Estimates for ideal, clean interfaces

formula	method	remark	work of interfacial separation [J/m^2]
CsCl-type YAg(110)/TiO2(112) [I4_1/amd] junction	ML-predicted r2SCAN+rVV10	this method failed a lab check: work of separation	1.9